Estimated by a model fitted to DFT

According to ML-HSE06, the Zn_Zr substitutional defect and B occupying one Zr site side by side in monoclinic ZrO2 (remark: shallow levels aren't counted) has a -1/-3 thermodynamic level below the CBM of 3.51 eV.